ML estimates for materials that may not exist (not calculations):

ML-HSE06 run on zinc(II) sulfide (P3m1), Cu_Zn defect (remark: further charges may be stable) finished: acceptor ionization energy (-/0) = 1.03 eV
ML-DD-RSH-CAM run on GaIn2N3 (Cm), V_N defect (remark: further charges may be stable) finished: acceptor ionization energy (-/0) = 1.74 eV
ML-HSE06 run on Ba(ClO3)2·H2O (C2/c), N on O's site (remark: further charges may be stable) finished: acceptor ionization energy (-/0) = 2.93 eV
ML-r2SCAN with HSE06 band edges run on tungsten dinitride (Fd-3m), vanadium substituting for W (remark: further charges may be stable) finished: acceptor ionization energy (-/0) = 0.45 eV
ML-HSE06 run on Ti2Ga17B6N3O33 (R-3), C on O's site (remark: further charges may be stable) finished: acceptor ionization energy (-/0) = 1.13 eV
ML-HSE06 run on H6NBr3 (P-3m1), Pm_H defect (remark: further charges may be stable; 4f levels left out) finished: acceptor ionization energy (-/0) = 3.95 eV
ML-r2SCAN with HSE06 band edges run on YInMo3O8 (R-3m), Pm_Y defect (remark: further charges may be stable; 4f levels left out) finished: acceptor ionization energy (-/0) = 2.12 eV
ML-r2SCAN with HSE06 band edges run on zinc-blende beryllium telluride, N_Te defect (remark: further charges may be stable) finished: acceptor ionization energy (-/0) = 0.10 eV